Machine-learning estimates for possibly hypothetical materials.

According to ML-r2SCAN+rVV10, chalcopyrite BeSnP2 has a κL (avg., isotopically pure, 300 K, r2SCAN-BTE) of 41 W/(m·K).

According to ML-r2SCAN+U, Sr6Co3RuO12 (No. 5) has a ΔEf of -2.34 eV/atom.

According to ML-r2SCAN, Zn2In4Ni7C3 (No. 225) has a shear modulus of 55 GPa.

According to ML-PBEsol, a ZrCoNi2P(111) slab (No. 25) has a WF of 4.34 eV.

According to ML-r2SCAN, a TiPt8/AlGaN2 (0001) stack has an areal energy density of the interface of 0.78 J/m2.

According to ML-r2SCAN, the (001) surface of Gd5Pd2P (I4/mcm) has a WF of 3.49 eV.

According to ML-r2SCAN+rVV10 with HSE06 band edges, the monoclinic Lu2SiO5 (20-1)/rhombohedral AlF3 (10-14) interface has a valence band discontinuity ΔEv (positive if higher in the film) of 3.79 eV.

At the ML-r2SCAN+rVV10 level, TiAl (101) on C-terminated WC (0001) (remark: this method failed a lab check) shows a W_sep of 6.34 J/m2.

At the ML-r2SCAN level, an YIr2/Si (110) stack shows an areal energy density of the interface of -0.19 J/m2.

According to ML-HSE06, Pd_Y in YBiSe3 (No. 11) (remark: further charges may be stable) has an ε(-/0) − Ev of 0.38 eV.

According to ML-r2SCAN, Ta2MoRh (No. 123) has an estimated band gap of 0.00 eV.

According to ML-r2SCAN, CsAg2PSe3S (No. 40) (300 K) has an isotopically pure lattice thermal conductivity of 0.33 W/(m·K).

According to ML-r2SCAN+rVV10, glassy silicon scandium aluminum oxide (Sc/(Si+Sc+Al) = 0.34, Al/(Si+Sc+Al) = 0.11) (remark: a learned potential made the glass) has a Young's modulus of 85 GPa.

According to ML-HSE06, Fe2CuSbPPd (No. 146) has an estimated band gap of 0.00 eV.

At the ML-r2SCAN+rVV10 with HSE06 band edges level, the Au (110)/single-layer ZrS3 contact (remark: this method failed a lab check) shows a Schottky barrier Φn of 0.11 eV.

According to ML-r2SCAN+rVV10 with HSE06 band edges, Ir(001) on BaO(110) (rock salt structure) has a Schottky barrier Φn of 1.04 eV.

At the ML-r2SCAN+rVV10 level, the SiC (111)B [F-43m]/orthorhombic LaYO3 (001) interface (remark: this method failed a lab check) shows a W_sep of 2.78 J/m2.

According to an ML model of a learned potential, glassy Ga–Ge–S (12 at.% Ga, 18 at.% Ge and 70 at.% S) has a ρ of 2.60 g cm⁻³.

According to ML-r2SCAN with HSE06 band edges, a PdSn/AlN (0001) stack (remark: this method failed a lab check) has a Schottky barrier Φn of 2.56 eV.

At the ML-r2SCAN level, crystalline TiMoC2 on an a-ZrO2 substrate (remark: a learned potential made the glass; this method failed a lab check) shows an effective work function (EWF) of 4.19 eV.

At the ML-r2SCAN level, the (001) surface of YRhO3 (Pnma) (from the bulk band edges) shows an ionization energy of 4.81 eV.

According to ML-r2SCAN+rVV10, the (102) surface of Zn2TeS (P-4m2) (from the bulk band edges) has an ionization energy of 5.53 eV.

According to ML-r2SCAN+rVV10, glassy boron tantalum titanium oxide (Ta/(B+Ta+Ti) = 0.25, Ti/(B+Ta+Ti) = 0.09) (remark: a learned potential made the glass) has a ρ of 3.95 g cm⁻³.

According to ML-r2SCAN+rVV10, bilayer GeVSe4 (remark: this method failed a lab check) has a work of separation W_sep of 0.322 J/m2.

According to ML-r2SCAN, the (110) surface of Tc17Si12 (I-43m) has a WF of 4.84 eV.

At the ML-HSE06 level, a KTl3Zn2B4O10(1-12) slab (No. 1) (from the bulk band edges) shows an ionization energy of 6.16 eV.

According to ML-r2SCAN+D3, glassy Al–Sb–Te–Se (22 at.% Al, 11 at.% Sb, 43 at.% Te and 24 at.% Se) (remark: a learned potential made the glass) has a formation energy of -0.33 eV/atom.

According to ML-r2SCAN, ThMgZnCu6Ag (No. 6) has an estimated band gap of 0.00 eV.

At the ML-r2SCAN+rVV10 with HSE06 band edges level, the cubic MgSe (100)/cubic SrTiO3 (100) interface, coincidence cell 3 shows a valence band discontinuity ΔEv (positive if higher in the film) of 2.39 eV.

At the ML-HSE06 level, Sr16H8O23 (No. 2) shows an estimated band gap of 4.88 eV.

According to an ML model of the study of a defect (r2SCAN, against HSE06's band edges), Cl_O in ScTaO4 (No. 119) (remark: further charges may be stable) has a defect formation energy E_f (EF at midgap, most favorable chemical potentials) of 0.10 eV.

At the ML-r2SCAN+rVV10 level, the cubic CoAl (110)/tetragonal BaCu2O2 (100) interface (remark: this method failed a lab check) shows a W_sep of 1.61 J/m2.